Estimated by a model fitted to DFT

a PtIn2 (110) [Fm-3m]/CsS (011) [Immm] junction was studied in surrogate r2SCAN+rVV10 (remark: this method failed a lab check: work of separation), where its work of separation equals 0.41 J/m².
Within surrogate r2SCAN+rVV10, Im-3m W(110) on Pm-3m TiRu(110) is found to have a work of separation of 6.47 J/m².
a SrSn2As2 (0001) [R-3m]/NbN (100) [Fm-3m] junction was studied in surrogate r2SCAN+rVV10, where its work of separation equals 0.78 J/m².
P63/mmc Ru(0001) on I-42m Cu2CdGeTe4(110) was studied in surrogate r2SCAN+rVV10 (remark: this method failed a lab check: work of separation), where its work of separation equals 2.38 J/m².
the Ti-terminated CaTiO3 (010)–Ag (001) interface was studied in surrogate r2SCAN+rVV10 (remark: this method failed a lab check: a work of adhesion's change between two substrates), where its work of separation equals 0.86 J/m².
a NiAl (111) [Pm-3m]/Li (100) [Im-3m] junction was studied in surrogate r2SCAN+rVV10, where its work of separation equals 2.48 J/m².
Within surrogate r2SCAN+rVV10, a HoTl (111) [Pm-3m]/CuMnAs (001) [P4/nmm] junction is found to have a work of separation of 2.65 J/m².
Within surrogate r2SCAN+rVV10, the MgWO4 (010)–Ta (110) interface (remark: this method failed a lab check: a work of adhesion's change between two substrates) is found to have a work of separation of 1.69 J/m².